Crystal; Method; Remark; Young's modulus E [GPa]
amorphous Sn51W27Mg22 oxide; ML-r2SCAN+rVV10; a learned potential made the glass; 94